# Surrogate-model predictions

At the ML-HSEsol level, ordered Al₀.₂₅Ga₀.₇₅Sb [P4̄2₁m] shows an electronic permittivity of 12.7.
At the ML-r²SCAN+U level, SbMn₂TbO₆ [R3] shows a hole mass of 6.1 m_e.
According to ML-r²SCAN, Si₀.₅₂La₀.₃₆Ti₀.₁₂O₁.₈₂ glass (remark: a learned potential made the glass) has a formation energy of -3.27 eV/atom.
At the ML-HSE06 level, the (100) surface of Lu₆Si₄O₁₇ [P2/c] (from the bulk band edges) shows an ionization potential of 7.92 eV.
According to ML-r²SCAN+rVV10 with HSE06 band edges, AlGaN₂(100) (Pmc2₁) [wurtzite (11-20)] deposited on CuInSe₂(110) (I4̄2d) has a valence offset (film less substrate) of -1.50 eV.
At the ML-r²SCAN level, BaInRh₂Ga₂ [P3̄m1] shows a bulk modulus of 80 GPa.
At the ML-r²SCAN level, Ga2Cu24Sn4BiSb2 [C2/m] shows a plasma frequency of 4.59 eV.
At the ML-HSE06 + spin-orbit coupling level, the GaAs/Al₀.₃₁₂₅Ga₀.₆₈₇₅As₀.₄₃₇₅P₀.₅₆₂₅ heterojunction grown on GaAs(001) (remark: this method failed a lab check) shows an electron barrier from the first layer into the second of 0.16 eV.
At the ML-r²SCAN level, the (100) surface of CaCuBi [Pnma] shows a work function of 2.11 eV.
According to ML-r²SCAN with hybrid band edges, the a-Hf₀.₈Y₀.₂O₁.₃₈N₀.₃₅/GaN interface (remark: a learned potential made the glass; this method failed a lab check) has an electron barrier of 1.33 eV.
According to ML-HSE06 + spin-orbit coupling, Al0.5625Ga0.4375As0.25Sb0.75/InP on AlSb(001) (remark: this method failed a lab check) has an electron barrier from the first layer into the second of -0.71 eV.
According to ML-HSE06, the (001) surface of Ba2V2O7(O2) [C2/c] (from the bulk band edges) has an ionization potential of 7.40 eV.